| compound | symmetry | method | result |
|---|---|---|---|
| scandium copper sulfide ScCu<sub>3</sub>S<sub>3</sub> | P2<sub>1</sub>2<sub>1</sub>2<sub>1</sub>, no. 19 | ML-HSE | ion-clamped dielectric constant 8.1 |
| BaTeO<sub>3</sub> | P2<sub>1</sub>/m, no. 11 | ML-HSE06, on the structure from r²SCAN+rVV10 | HSE06 electronic dielectric constant 3.58 |
| Cd2SnSiP4 | C2 | ML-r²SCANh | ion-clamped dielectric constant 9.4 |
| Si<sub>3</sub>Ag<sub>4</sub>S<sub>8</sub> | Pbcm, no. 57 | ML-HSE | ion-clamped dielectric constant 5.23 |